Task: estimate the ML-DFT-r2SCAN result for MoNiPt6 (P4/mmm).
Answer: interband contribution to ε2 at 1 eV 76

Q: What does ML-DFT-r2SCAN give for HoOs2 (P6_3/mmc)?
A: The interband contribution to ε2 at 1 eV is 45.2.